crystal; space group; case; functional; result
Mn2Cu3Ni3Mo2Pt8; Pmm2; (001) surface; ML-RPBE; adsorption energy of O by RPBE 0.9 eV
Re2W3Ta2Sc2(10-12) surface; P-3m1, no. 164; -; ML-r2SCAN; adsorption energy of H by r2SCAN -1.2 eV